Task: estimate the ML-r2SCAN+rVV10 result for glassy 34.2Ga$_2$O$_3$-65.8HfO$_2$ (mol%) (remark: a learned potential made the glass).
Answer: Young's modulus (Y) 130 GPa

Task: estimate the ML-r2SCAN+rVV10 result for the (0 1 0) surface plane of Pu$_2$Na$_7$Sb$_3$Te$_3$Se$_9$ (space group P$\bar{1}$) (from the bulk band edges).
Answer: valence band maximum below the vacuum level 4.58 eV

Q: What does ML-HSE06 + spin-orbit coupling give for the Al$_{0.125}$Ga$_{0.875}$P–Al$_{0.25}$Ga$_{0.75}$P heterointerface (substrate: Al$_{0.5625}$Ga$_{0.4375}$P(001)) (remark: this method failed a lab check)?
A: The conduction-band offset (Al$_{0.25}$Ga$_{0.75}$P minus Al$_{0.125}$Ga$_{0.875}$P) is -0.06 eV.

Q: What does an ML model of a dielectric-dependent hybrid + spin-orbit coupling give for β-Al1.25In0.5Ga0.25O3/β-Al1.25Ga0.75O3 on β-Al0.5Ga1.5O3(010) (remark: this method failed a lab check)?
A: The valence-band offset (β-Al$_{1.25}$In$_{0.5}$Ga$_{0.25}$O$_3$ minus β-Al$_{1.25}$Ga$_{0.75}$O$_3$) is -0.05 eV.